ordered Hg0.5Zn0.5Se (space group P-4m2), neutral Se monovacancy, Se-rich limit | ML-HSE06 hybrid DFT | defect formation energy 1.78 eV
La2CrO6 (space group P-1), neutral O vacancy, O-rich | ML-r2SCAN meta-GGA | defect formation energy 2.37 eV
ordered Sc0.5Al0.5N (space group P3m1), neutral N monovacancy, N-rich limit | ML-r2SCAN meta-GGA | defect formation energy 4.60 eV
C7H13ClN2O (space group P-1), neutral N monovacancy, N-rich limit | ML-r2SCAN meta-GGA | defect formation energy 2.26 eV